Approximate values from a learned model for possibly hypothetical materials (not calculations).

PdSe2(001)/Ta3N5(001) junction / ML-r2SCAN+rVV10 with HSE06 band edges / conduction band offset (PdSe2 relative to Ta3N5): -1.47 eV
K2Li2PuO4 (C2/m) / ML-r2SCAN shifted to the HSE06 gap / Abbe number: 33.5
amorphous Ta83Ti11N6 oxide / ML-r2SCAN with HSE06's shift (remark: a learned potential made the glass; this method failed a lab check) / optical constant n at 633 nm: 2.129
Zr2Ho3Ge4 (Pnma) / ML-r²SCAN / stiffness matrix element C44: 59.1 GPa